Predictions of a model fitted to DFT for known or invented materials (not simulated directly).

With ML-r2SCAN+rVV10, we obtain for C6H14Ge2N2O10P2 (space group No. 14) a hole effective mass mh* of 11.0 m_e.